Predictions of a model fitted to DFT (not first-principles results).

* β-AlGaO3–β-Al0.5In0.25Ga1.25O3 heterointerface, strained to β-Al1.5In0.25Ga0.25O3 (001): an ML model of a dielectric-dependent hybrid + spin-orbit coupling (remark: this method failed a lab check) VBM of β-AlGaO3 relative to β-Al0.5In0.25Ga1.25O3 -0.22 eV
* PbZr0.75Ti0.25O3–Ba0.5Sr0.5Zr0.25Sn0.75O3 heterointerface, strained to SrTiO3 (001): an ML model of a dielectric-dependent hybrid + spin-orbit coupling (remark: this method failed a lab check) VBM of PbZr0.75Ti0.25O3 relative to Ba0.5Sr0.5Zr0.25Sn0.75O3 1.65 eV
* Na0.5Ag0.5TaO3/SrTiO3 on PbTiO3(001): an ML model of a dielectric-dependent hybrid + spin-orbit coupling (remark: this method failed a lab check) VBM of Na0.5Ag0.5TaO3 relative to SrTiO3 0.15 eV
* La0.5Bi0.5YO3–Sr0.5Pb0.5TiO3 heterointerface, strained to LaInO3 (001): an ML model of a dielectric-dependent hybrid + spin-orbit coupling (remark: this method failed a lab check) VBM of La0.5Bi0.5YO3 relative to Sr0.5Pb0.5TiO3 -0.04 eV
* PbTiO3–Ba0.5Sr0.5TiO3 heterointerface, strained to CaSnO3 (001): an ML model of a dielectric-dependent hybrid + spin-orbit coupling (remark: this method failed a lab check) VBM of PbTiO3 relative to Ba0.5Sr0.5TiO3 0.92 eV
* β-Al0.75Ga1.25O3–β-Al1.25Ga0.75O3 heterointerface, strained to β-Ga2O3 (001): an ML model of a dielectric-dependent hybrid + spin-orbit coupling (remark: this method failed a lab check) VBM of β-Al0.75Ga1.25O3 relative to β-Al1.25Ga0.75O3 0.14 eV
* β-Al1.5Ga0.5O3/β-AlGaO3 on β-Al1.25In0.25Ga0.5O3(001): an ML model of a dielectric-dependent hybrid + spin-orbit coupling (remark: this method failed a lab check) VBM of β-Al1.5Ga0.5O3 relative to β-AlGaO3 -0.17 eV
* Sr0.5Pb0.5HfO3–Ba0.5Ca0.5SnO3 heterointerface, strained to SrZr0.5Hf0.5O3 (001): an ML model of a dielectric-dependent hybrid + spin-orbit coupling (remark: this method failed a lab check) VBM of Sr0.5Pb0.5HfO3 relative to Ba0.5Ca0.5SnO3 1.41 eV